Provenance: each value below was estimated by a machine-learned model emulating the named method, and none was calculated or measured. Some random noise has been added.

Checked the ML-predicted r2SCAN+rVV10 relaxed work of separation (cost per unit area of detaching the film, with the impurity on the more favourable face) for a film of Ta(110) on HfO2(001) (tetragonal zirconia type) with 7.9 oxygen atoms per square nanometre at the interface (remark: this method failed a lab check: a work of adhesion's change between two substrates) and got about 1.67 J m⁻².
What does ML-predicted DFT (r2SCAN) give for the segregation energy (negative when the best interface site is more stable than a site inside the semiconductor) of a single palladium interstitial where LaSi2 meets SiGe(110) (remark: an idealized interface)? -2.7 eV.
In the case of one tin atom in place of a host Si atom sitting between the Ag film and the SiGe(001) surface (remark: an idealized interface), the interfacial segregation energy (energy at the preferred interface site, taking the semiconductor interior as zero) from ML-predicted DFT (r2SCAN) is about -0.1 eV.
ML-predicted hybrid DFT (HSE06) binding energy (positive if they attract) (between neutral defects) for a H dopant on a Ge site paired with a Se dopant on a Ge site (HGe–SeGe) in zincblende SiGe (ordered alloy structure): 2.5 eV.
Here the segregation energy (final minus initial energy as the dopant leaves the semiconductor interior for the best interface site) for arsenic substituting for Si at the interface between NbGe2 and Si(111) (remark: an idealized interface) is given by ML-predicted DFT (r2SCAN) as about -1.0 eV.
The ML-predicted hybrid DFT (HSE06) value of the binding energy (positive if they attract) (between neutral defects) for the Bi_Ge–Ag_Ge pair in zincblende SiGe (ordered alloy) is 1.03 eV.
Going by ML-predicted r2SCAN+rVV10, the film-substrate work of separation (including relaxation, with the impurity remaining on the surface where it is more stable) for N-terminated δ-MoN-type MoN(11-20) covered first with a sheet density of 8.1e14 oxygen atoms per cm² and then with Co(0001) (remark: this method has passed no lab check, and failed one on pairs that react) should be 0.9 J m⁻².
The value we adopt for the ML-predicted DFT (r2SCAN) relaxed work of separation (impurity left on the energetically preferred surface) of an overlayer of Ta(110) on Mn5Si3-type Ti5Si3(10-10) with 9.2 atoms of carbon per square nanometre at the buried interface (remark: not checked against measurements) is 3.41 J m⁻².
In the case of Ni(111)/Ta-terminated TaN(0001) (ε-TaN type) with 2.9e14 atoms/cm² of chlorine between film and substrate (remark: not checked against measurements), the relaxed separation work from ML-predicted DFT (r2SCAN) is about 3.2 J m⁻².
The predicted segregation energy (best interface site versus semiconductor bulk, negative values favour pile-up) for the B_i defect at the boundary between Si(111) and a film of Hf3Si2 (remark: an idealized interface), using ML-predicted DFT (r2SCAN), is -3.59 eV.
